{"compound": "orthorhombic Cs3PO3F2", "space_group": "#42", "system": "fluorine vacancy, Δμ at the growth limit of lowest defect ΔH_f", "method": "ML-r2SCAN with HSE06 band edges", "remark": "further charges may be stable", "midgap formation energy [eV]": 0.02}
{"compound": "hexagonal AlAs", "space_group": "#186", "system": "antisite aluminum on the arsenic sublattice, Δμ at the growth limit of lowest defect ΔH_f", "method": "ML-r2SCAN with HSE06 band edges", "remark": "further charges may be stable", "midgap formation energy [eV]": 3.01}
{"compound": "In2Ge2O7", "space_group": "Fd-3m", "system": "interstitial B", "method": "an ML model of the study of a defect (r2SCAN, against HSE06's band edges)", "remark": "further charges may be stable", "defect formation energy at mid-gap under the most favorable growth conditions [eV]": -0.45}
{"compound": "monoclinic LiGaW2O8", "space_group": "#13", "system": "manganese substituting for gallium, Δμ at the growth limit of lowest defect ΔH_f", "method": "ML-r2SCAN with HSE06 band edges", "remark": "further charges may be stable", "midgap formation energy [eV]": -0.04}
{"compound": "orthorhombic BaS", "space_group": "#63", "system": "potassium substituting for barium", "method": "an ML model of the study of a defect (r2SCAN, against HSE06's band edges, with one trapped carrier's self-interaction removed)", "remark": "further charges may be stable", "defect formation energy at mid-gap under the most favorable growth conditions [eV]": -0.20}
{"compound": "monoclinic Rb2Pb2S3", "space_group": "#15", "system": "silicon substituting for sulfur", "method": "an ML model of the study of a defect (r2SCAN, against HSE06's band edges)", "remark": "further charges may be stable", "defect formation energy at mid-gap under the most favorable growth conditions [eV]": 3.55}
{"compound": "cubic InGa3SnGe3Sb6", "space_group": "#217", "system": "hydrogen interstitial defect", "method": "an ML model of the study of a defect (r2SCAN, against HSE06's band edges)", "remark": "further charges may be stable", "defect formation energy at mid-gap under the most favorable growth conditions [eV]": 1.66}
{"compound": "tetragonal MgZn3Se4", "space_group": "#115", "system": "fluorine substituting for selenium, Δμ at the growth limit of lowest defect ΔH_f", "method": "ML-r2SCAN+rVV10 with HSE06 band edges", "remark": "further charges may be stable", "midgap formation energy [eV]": 1.49}